Cs4KSnBiP2 [P21/m], (001) surface; ML-r²SCAN; ionisation energy: 1.8 eV
Zn₇BeTe₈O₃₂ [C2, monoclinic], O vacancy hopping, ion charge: -2, path: the easiest; ML-r²SCAN on a learned potential's paths; Em: 0.9 eV
RbKMoO₄(010) surface [Imma, orthorhombic]; ML-r²SCAN; surface energy σ: 0.3 J m-2
Sr₆AlSi₂ [P6̄m2, hexagonal]; ML-r²SCAN, quasi-harmonic to first order; mean linear thermal expansion coefficient at room temperature from r2SCAN: 16 ×10⁻⁶ K⁻¹
PZT 50/50 [R3m, rhombohedral]; ML-r²SCAN; E_form: -2.6 eV atom⁻¹
PaAgSi(101̄2) surface [P6₃/mmc, hexagonal]; ML-r²SCAN; surface energy σ: 1.4 J m-2
LiAl₅Te₈ [C2, monoclinic], Te_Li, at the defect's most favorable μ limit; ML-r²SCAN with HSE06 band edges (remark: further charges may be stable); formation energy (EF = Eg/2): 1.2 eV
Cu₂Au₄Al₃ [C2/m, monoclinic]; ML-r²SCAN; shear modulus μ: 36 GPa
Ni(001) on TiAl-ended Ti3AlN(001) (antiperovskite structure); ML-r²SCAN+rVV10 (remark: this method failed a lab check); ideal work of separation (W_sep): 4.4 J m-2
Li4Ge9O20 [I41/a]; ML-r²SCAN+U (remark: without LO-TO splitting); maximum zone-center phonon frequency (no LO-TO splitting): 932 cm-1
ZrSi on an AlGaN₂(101̄0) substrate; ML-r²SCAN with HSE06 band edges (remark: this method failed a lab check); Schottky barrier height for electrons: 1.6 eV
AgMg(110) deposited on orthorhombic perovskite-structured NaTaO₃(120); ML-r²SCAN+rVV10 with HSE06 band edges; Schottky barrier height for electrons: -0.1 eV
LaCr₂Rh [Pnc2, orthorhombic]; ML-r²SCAN; intraband plasma frequency: 2.0 eV
Ni₂₀Cd₃B₆ [Fm3̄m, cubic]; ML-r²SCAN (remark: without LO-TO splitting); maximum zone-center phonon frequency (no LO-TO splitting): 565 cm-1
zinc molybdate [R3̄, rhombohedral]; ML-r²SCAN+rVV10; bulk modulus: 41 GPa
PrCuTi₃ [I4̄2m, tetragonal], Ti vacancy hopping, path: the easiest; ML-r²SCAN on a learned potential's paths; Em: 0.5 eV